NbNi2Cu2 (Cmcm) by ML-DFT-r2SCAN -> bulk resistivity at room temperature 19.8 uOhm cm
NbLiTeO6 (R3), oxygen vacancy by ML-r²SCAN with HSE06 band edges (remark: further charges may be stable) -> (0/+1) thermodynamic transition level above the valence band edge 2.61 eV
1L BiOBr/Pd (100) interface by ML-r²SCAN+rVV10 with HSE06 band edges (remark: this method failed a lab check) -> Schottky barrier Φn -0.23 eV
C12H12CoN8 (P2_1/c), (10-1) surface plane by ML-r²SCAN+rVV10 -> surface energy per unit area 0.19 J m⁻²
GaP–In0.0625Al0.9375As0.375P0.625 heterointerface, coherently strained to (001)-oriented GaP by ML-HSE06 + SOC (remark: this method failed a lab check) -> hole barrier from the first layer into the second layer 0.19 eV
Ga2Sr3N4 (C2/c), antisite gallium on the strontium sublattice, in the growth that favours it most by ML-r²SCAN with HSE06 band edges (remark: further charges may be stable) -> defect formation enthalpy with the Fermi energy at midgap 2.21 eV
GaGeTe (0001) on an orthorhombic perovskite BaTiO3 (010) substrate by ML-r²SCAN+rVV10 (remark: this method failed a lab check) -> interface separation energy 0.27 J m⁻²
Pnma SrRuO3(010) on Ima2 Sr2In2O5(100) by ML-r²SCAN+rVV10 with HSE06 band edges (remark: this method failed a lab check) -> Schottky barrier Φn 1.18 eV
(Ta2O5)0.47(Bi2O3)0.36(Y2O3)0.17 glass by ML-r²SCAN with HSE06's shift (remark: a learned potential made the glass; this method failed a lab check) -> predicted optical band gap (Tauc) 4.07 eV
Th3Zr2Co13As8Os2 (Pm) by ML-DFT-r2SCAN -> bulk modulus B0 169 GPa
La4MgAl2SiO12 (R-3) by ML-DFT-r2SCAN (remark: without LO-TO splitting) -> highest-frequency Γ mode without LO–TO splitting 784 1/cm
GaZrGeSi (I-4m2), (110) surface plane by ML-DFT-r2SCAN -> workfunction 4.14 eV
ReMg2NaN4 (Pmn2_1) by ML-DFT-r2SCAN -> effective mass (holes) 3.6 m₀
Ga11Ge9As2Te78 glass (at.%) by an ML model of a learned potential -> density 5.43 g/cm^3
Ge0.96875Si0.03125–Ga0.15625Sn0.84375 heterointerface, coherently strained to (001)-oriented GaAs by ML-HSE06 + SOC (remark: this method failed a lab check) -> hole barrier from the first layer into the second layer -0.52 eV
WB2 contact to c-BN (110) by ML-DFT-r2SCAN -> γ_int 4.21 J m⁻²
Rh12Ag6Ga12Li26Ba9 (I4mm) by ML-DFT-r2SCAN -> bulk modulus B0 34.7 GPa
GaZn2Mn3La4 (P3m1) by ML-DFT-r2SCAN -> unscreened plasma frequency 1.71 eV
GaAs0.375Sb0.625/InP on Al0.125Ga0.875As(001) by ML-HSE06 + SOC (remark: this method failed a lab check) -> hole barrier from the first layer into the second layer 1.07 eV
bilayer CrAgP2Se6 by ML-r²SCAN+rVV10 (remark: this method failed a lab check) -> separation work 0.262 J m⁻²
Sb4Ti3O12 (R-3) by ML-r²SCAN+U -> bulk modulus B0 38.1 GPa
Ge33As29Se12S26 glass (at.%) by ML-DFT-r2SCAN (remark: a learned potential made the glass) -> dielectric constant κ (static) 14.0
Sn2ZnMgBa (F-43m) by ML-DFT-r2SCAN -> unscreened plasma frequency 3.19 eV
CdZnTe2 (001) [zincblende (100)] on top of NaLuS2 (0001) by ML-r²SCAN+rVV10 with HSE06 band edges -> hole barrier from the film into the substrate 1.23 eV